Surrogate-model predictions for real and hypothetical materials (not first-principles results)

Within ML-HSE06+SOC, ZnCdSe (Zn content 31.25%)/SiGe (Ge content 28.125%), pseudomorphic on InP(001) (remark: this method failed a lab check) is found to have a valence band offset ΔEv (positive if lower in the second layer) of -0.95 eV.
Br4 Nb1 Rb1 S1 (C2) was studied in ML-r2SCAN+rVV10, where its formation enthalpy equals -1.34 eV per atom.